Surrogate-model predictions

At the ML-estimated hybrid DFT (HSE06) level, interstitial N diffusion in monoclinic hafnium dioxide (P21/c, no. 14) (3+ charge state) shows a migration barrier of 1.9 eV.

At the ML-estimated DFT (r2SCAN) level, interstitial Cd diffusion in corundum aluminium oxide (R-3c, no. 167) (2+ charge state) shows a migration barrier of 2.16 eV.